# ML estimates for real and hypothetical materials (not simulated directly)

formula & space group & theory & bulk modulus B [GPa] \\
\hline
ScAlTe3 & Pm & ML-r2SCAN meta-GGA & 22 \\
GaY3Si3 & P1 & ML-r2SCAN meta-GGA & 90 \\